Estimated by a model fitted to DFT

ML-r²SCAN+rVV10 predicts that the tetragonal MgF2(100)/cubic ScN(100) interface has a work of separation of 0.5 J/m^2.